Machine-learning estimates for real and hypothetical materials

InSe (indium monoselenide) in No. 194, point defect Hᵢ by ML-r2SCAN+rVV10, against HSE06's band edges => trap depth of the deepest defect level, relative to the nearest band edge 0.413 eV